# Neural-network predictions for possibly hypothetical materials (not first-principles results)

When paired S-on-Sn and Sn-on-S antisites in SnZn3S2F6 [No. 164] (charge: 0) is calculated with ML-r2SCAN meta-GGA, the energy to exchange two nearby atoms is 7.00 eV.
We ran ML-DD-RSH-CAM on tellurium-site fluorine in ordered Li2MgSi0.6Ge0.4TeSe3 [No. 2] (remark: further charges may be stable) and found that its transition level above valence band (0/-1) is 1.72 eV.